# Machine-learning estimates (not simulated directly)

[ML-HSE06] LiAl₂AsS₂ in I4̄m2: estimated band gap = 2.8 eV
[ML-r2SCAN] Ba₉As₂Se₆ in C2/m, (131) facet, from the bulk band edges: valence band maximum below the vacuum level = 3.3 eV
[ML-r2SCAN+rVV10 with HSE06 band edges] PbS in Fm-3m, Sr on Pb's site (remark: further charges may be stable): ε(+/0) − Ev = 0.0 eV
[ML-r2SCAN with hybrid band edges] amorphous Be₀.₆Ge₀.₄O₁.₂N₀.₁₃ in contact with monolayer MoTe₂ (remark: a learned potential made the glass; this method failed a lab check): CBO (Be₀.₆Ge₀.₄O₁.₂N₀.₁₃ relative to MoTe₂) = 1.0 eV